ML-r²SCAN+rVV10 gives the monoclinic Ba₃Pb₂P₄(100) surface [C2/c] (from the bulk band edges) an ionization energy of 3.28 eV.